At the ML-HSE level, FePb2BiO6 (R3) shows an ε_∞ of 7.0.
At the ML-HSE level, ScLaSr2O5 (C2/c) shows an ε_∞ of 3.7.
At the ML-r²SCAN level, ordered Cu2Cd0.5Mg0.5SnS4 (P-42m) shows an ε_∞ of 9.
At the ML-r²SCAN+U and HSE06 level, VGaMgO4 (Imma) shows an ε_∞ of 3.7.
At the ML-HSE level, CaLaMnN4 (P21/m) shows an ε_∞ of 5.9.
According to ML-HSE, MgAgBaF7 (P2_1/c) has an ε_∞ of 2.7.
According to ML-r²SCAN, Hg3Ti2Li6O9F2 (R3m) has a r2SCAN electronic dielectric constant of 4.5.
At the ML-HSE level, C6H9BrINO (P2_1/c) shows an ε_∞ of 3.0.
According to ML-r²SCAN and r²SCAN+rVV10, CdCaTe2 (R3m) has an ε_∞ of 5.9.
At the ML-r²SCAN and r²SCAN+rVV10 level, ZrGaAgSe4 (I-4) shows an ε_∞ of 7.0.
At the ML-HSE level, Sc2S3 (C2/m) shows an ε_∞ of 6.5.
At the ML-HSE level, Co9Cu3O16 (Cm) shows an ε_∞ of 6.4.
According to ML-r²SCAN, Be2BaP2S6 (P-1) has an ε_∞ of 4.8.
At the ML-HSE06, on the structure from r²SCAN+rVV10 level, Mo3Te4Se2 (P3m1) shows a HSE06 electronic dielectric constant of 14.
At the ML-r²SCAN level, calcium scandate (Pnma) shows an ε_∞ of 4.2.
According to ML-r²SCAN, KSr2BO3Br2 (P-1) has an ε_∞ of 2.7.